Surrogate-model predictions

Calculations on a complex of interstitial vanadium and a B-for-Zr substitution in monoclinic ZrO₂ (space group #14) with ML-DFT-HSE06 yield a binding energy (B_Zr⁺ + vanadiumᵢ³⁺ -> (B_Zr–vanadiumᵢ)⁴⁺, isolated defects minus complex) of 1.35 eV. Calculations on interstitial Be next to interstitial Cu in monoclinic HfO2 (space group P21/c) with surrogate DFT-HSE06 yield a binding energy (Beᵢ⁰ + Cuᵢ⁻ -> (Beᵢ–Cuᵢ)⁻, isolated defects minus complex) of 0.65 eV. Calculations on a complex of interstitial Mn and a vacant O site in sapphire (Al₂O₃) with ML-predicted DFT-HSE06 yield a binding energy (Va_O⁰ + Mnᵢ⁻ -> (Va_O–Mnᵢ)⁻, isolated defects minus complex) of 2.04 eV. With ML-DFT-HSE06, we obtain for B on C's site next to Se on C's site in 4H-SiC (space group P63mc) a binding energy (B_C⁻ + Se_C²⁺ -> (B_C–Se_C)⁺, isolated defects minus complex) of 1.02 eV. With ML-estimated DFT-HSE06, we obtain for a complex of interstitial K and interstitial K in AlN a binding energy (p-type limit, E_F = E_v, isolated defects minus complex) of -0.36 eV. Calculations on a complex of a Sn-for-Si substitution and Si on the O site in zircon (ZrSiO₄) with ML-DFT-HSE06 yield a binding energy (Si_O⁴⁺ + Sn_Si⁰ -> (Si_O–Sn_Si)⁴⁺, isolated defects minus complex) of 2.47 eV. With ML-estimated DFT-HSE06, we obtain for a complex of a native Si interstitial and a Pt substitutional in Si a binding energy (Pt_Si⁻ + Siᵢ⁰ -> (Pt_Si–Siᵢ)⁻, isolated defects minus complex) of 2.42 eV. With ML-DFT-r2SCAN, we obtain for Va_O-mediated N_O diffusion in β-Ga₂O₃ (3+ charge state) a migration barrier of 1.94 eV. With surrogate DFT-HSE06, we obtain for a complex of a Mg-for-Si substitution and a K-for-Si substitution in low quartz (SiO₂) a binding energy (K_Si³⁻ + Mg_Si²⁻ -> (K_Si–Mg_Si)⁵⁻, isolated defects minus complex) of -2.47 eV. Calculations on a complex of a Na-for-Ga substitution and a Ge-for-Ga substitution in GaN with ML-estimated DFT-HSE06 (remark: shallow levels aren't counted) yield a (0/-) level relative to the valence band maximum of 0.76 eV. Calculations on Ca on In's site next to Y on In's site in bixbyite In2O3 (space group Ia-3) with ML-DFT-HSE06 yield a binding energy (neutral defects, isolated defects minus complex) of 0.09 eV. Calculations on Fe on B's site next to interstitial Co in h-BN (space group P63/mmc) with ML-DFT-HSE06 (remark: shallow levels aren't counted) yield a (+/0) level relative to the valence band maximum of 2.67 eV. Calculations on a complex of interstitial Co and a Sn-for-Mg substitution in MgO with ML-predicted DFT-HSE06 yield a binding energy (E_F = E_v + E_g/2, isolated defects minus complex) of -0.89 eV. Calculations on a complex of interstitial vanadium and interstitial F in zinc-blende ZnS (space group #216) with ML-estimated DFT-HSE06 yield a binding energy (Fᵢ⁻ + vanadiumᵢ⁰ -> (Fᵢ–vanadiumᵢ)⁻, isolated defects minus complex) of 0.39 eV. Calculations on Y on Ga's site next to a vacancy of Ga in InGaZnO4 (space group P2/m) (an ordered alloy) with ML-estimated DFT-HSE06 yield a binding energy (E_F = E_v + E_g/2, isolated defects minus complex) of 0.7 eV.